# ML estimates (not simulated directly)

Task: estimate the ML-DD-RSH-CAM result for P on Zn's site in ZnSnP2 in I-42d (remark: further charges may be stable).
Answer: transition level above valence band (+1/0) 1.2 eV

Task: estimate the ML-r2SCAN+rVV10 result for C6H16I6N4O4Hf in P-1.
Answer: shear modulus 6 GPa